Estimates from a network trained on simulations for real and hypothetical materials (not calculations).

## Tl16WMo7O32 (space group P1)
ML-r2SCAN results
μ_0M: 0.008 T

## Lu2ZnS4 (space group Fd-3m)
ML-r2SCAN shifted to the HSE06 gap results
ideal PCE at 0.5 μm absorber thickness (direct transitions only): 9.8 %

## IrBr4NF3 (space group P-42_1m)
ML-HSE06 results
predicted lowest direct bandgap: 1.17 eV

## Ca3Y3W4 (space group Amm2)
ML-r2SCAN results
imaginary relative permittivity (2nk) at 633 nm: 16.5

## SrAgAlF6 (space group Pmn2_1)
ML-r2SCAN shifted to the HSE06 gap results
n_c(589 nm): 1.50

## Zr4VAl3 (space group I4/mmm)
ML-r2SCAN results
θ_D: 369 K

## MgSc2MoO6 (space group P1)
ML-r2SCAN+U and HSE06 results
ε_ion: 12.0

## BaIrB (space group Cmce)
ML-r2SCAN results
interband imaginary permittivity ε″ at 3 eV: 10.7